Machine-learning estimates, not calculations

According to ML-estimated r2SCAN+rVV10, CoGe2(111)/CaMg2Sb2(0001) (remark: this method failed a lab check: work of separation) has an interface separation energy of 1 J m⁻².
At the ML-estimated r2SCAN+rVV10 level, HfB2(0001)/PbF2(111) (remark: this method failed a lab check: work of separation) shows an interface separation energy of 2.3 J m⁻².
At the ML-estimated r2SCAN+rVV10 level, the interface between Al(001) and rhombohedral oxyfluoride-structured YOF(0001) (remark: this method failed a lab check: a work of adhesion's change between two substrates) shows a work of interfacial separation per unit area of 0.3 J m⁻².
According to ML-estimated r2SCAN+rVV10, Pm-3m HfIr3(111) on P4/nmm PrOCl(001) (remark: this method failed a lab check: work of separation) has an interface separation energy of 0.8 J m⁻².
At the ML-estimated r2SCAN+rVV10 level, ZrGe(110)/LaCrO3(100) (remark: this method failed a lab check: work of separation) shows an interface separation energy of 2.4 J m⁻².
According to ML-estimated r2SCAN+rVV10, R-3 La4Ti3O12(10-14) on Cmcm Ta3N5(110) has an interface separation energy of 1.7 J m⁻².
According to ML-estimated r2SCAN+rVV10, P-6m2 NbN(10-10) on P4mm BaTiO3(100) (remark: this method failed a lab check: work of separation) has an interface separation energy of 1.8 J m⁻².
According to ML-estimated r2SCAN+rVV10, Mo3B2(100)/CoGe(100) has an interface separation energy of 4.2 J m⁻².
At the ML-estimated r2SCAN+rVV10 level, Cu2GeTe3(101)/Hf(10-11) shows an interface separation energy of 2.7 J m⁻².
At the ML-estimated r2SCAN+rVV10 level, FePd(001)/InAs(100) (remark: this method failed a lab check: work of separation) shows an interface separation energy of 2.7 J m⁻².
At the ML-estimated r2SCAN+rVV10 level, the interface between Zr(0001) and ζ-Fe2N-structured V2C(111) (remark: this method has passed no lab check, and failed one on pairs that react) shows a work of interfacial separation per unit area of 4.2 J m⁻².
According to ML-estimated r2SCAN+rVV10, P21/c Pt5Se4(001) on C2/c GdNbO4(110) (remark: this method failed a lab check: work of separation) has an interface separation energy of 0.7 J m⁻².